Rough figures, taken from calculations and perturbed at random

According to approximate HSE06, chlorine in place of one sulfur atom beside chlorine replacing a sulfur atom in 2H-WS2 (P63/mmc) (remark: Cl_S–Cl_S(+2) has its parts in two layers) has an energy released by the reaction Cl_S(+1) + Cl_S(+1) → Cl_S–Cl_S(+2) of -0.31 eV.

According to approximate HSE06, C on As's site next to Cu on Ga's site in zinc-blende GaAs (F-43m) has a stabilization energy of the pair in C_As(-1) + Cu_Ga(-2) → C_As–Cu_Ga(-3) of -0.63 eV.

At the approximate HSE06 level, S on O's site next to Ti on Ga's site in β-Ga2O3 shows an energy lowering upon pairing, S_O(+2) + Ti_Ga(+1) → S_O–Ti_Ga(+3) of -0.21 eV.

At the approximate HSE06 level, the C_O-Mg_Hf pair in monoclinic HfO2 shows a fixed-charge binding energy for C_O(+2) + Mg_Hf(-2) → C_O–Mg_Hf(0) of 2.14 eV.

According to approximate HSE06, Al in place of one Mg atom next to a H_i interstitial in MgO (Fm-3m) has a fixed-charge binding energy for Al_Mg(+1) + H_i(+1) → Al_Mg–H_i(+2) of -0.2 eV.

At the approximate HSE06 level, a Ti_Al substitution beside sulfur on the nitrogen site in wurtzite AlN (P63mc) shows a binding energy with the Fermi level at the conduction band's bottom of 0.81 eV.

According to approximate HSE06, the Ga_Hf-Mg_Hf complex in Hf0.5Zr0.5O2 in hafnia's polar orthorhombic form, with Hf and Zr in alternate (001) planes has a complex binding energy for total charge -3 of 0.12 eV.

At the approximate HSE06 level, substitutional Al on the La site as a nearest neighbour of one F atom in place of a host O atom in hexagonal La2O3 (remark: a level of F_O(0) may be missing) shows a binding energy (positive if they attract) (between neutral defects) of 0.58 eV.